The ML-estimated elastic stiffness c_33 of lithium hexaboride is of order 249 GPa.